Compound & Space group & Method & Result \\
\hline
Ac2Pt2O7 & Fd-3m & ML-r2SCAN + SOC & Eg (r2SCAN+SOC) 1.0 eV \\
Ra2Ag2AsP & P-6m2 & ML-r2SCAN+rVV10 & hole effective mass along [001] 1.2 m₀ \\